Surrogate-model predictions

Formula & Symmetry & Case & Functional & Result \\
\hline
α-Al2O3 & - & C_O-Fe_Al complex & ML-HSE06 & binding energy (positive if they attract) (C_O(+1) + Fe_Al(0) → C_O–Fe_Al(+1)) 1.81 eV \\
zinc-blende BAs & - & complex of fluorine substituting for arsenic and silicon on the boron site & ML-estimated HSE06 & binding energy (positive if they attract) (F_As(+1) + Si_B(+1) → F_As–Si_B(+2)) 0.38 eV \\
SiO2 & P3221 & P substituting O and migrating via a O vacancy in the +3 charge state, α-quartz & ML-estimated HSE06 & kinetic barrier to long-range diffusion 3.51 eV \\
AlN & P63mc & -1 state of mobile interstitial Ga, wurtzite & estimated r2SCAN & energy barrier for diffusion (excluding formation) 1.2 eV \\